Output of a DFT surrogate

| crystal | symmetry | system | functional | remark | result |
|---|---|---|---|---|---|
| amorphous scandium-antimony-tellurium-sulfur (22 at.% Sc, 16 at.% Sb, 46 at.% Te and 16 at.% S) | - | - | ML-DFT-r2SCAN | a learned potential made the glass | total dielectric constant (electronic + ionic) 28.7 |
| Ca<sub>2</sub>BiAlO<sub>5</sub> (calcium bismuth aluminum oxide) | Pnma | (101) facet | ML-DFT-r2SCAN | - | ionization potential (IP) 4.79 eV |
| CaCrO4 | Cmcm | - | ML-DFT-r2SCAN | - | static dielectric constant κ 7.4 |
| amorphous Si73Al17Zn5La5 oxide | - | - | ML-r2SCAN+rVV10 | a learned potential made the glass | formation energy -3.00 eV/atom |
| Ta3NiO | C2/m | (20-1) surface | ML-DFT-r2SCAN | - | E<sub>surf</sub> 2.13 J/m² |
| intermetallic Ba<sub>3</sub>Sr<sub>2</sub>Ca | Cmmm | - | ML-DFT-r2SCAN | - | ω<sub>p</sub> 1.73 eV |
| Al2Tl2ZnTe7 | Cm | neutral Te vacancy, Te-rich | ML-DFT-r2SCAN | - | E<sub>f</sub> 1.16 eV |
| amorphous As17Se60Te19S4 | - | - | ML-r2SCAN+rVV10 | a learned potential made the glass | mass per unit volume 4.60 g/cc |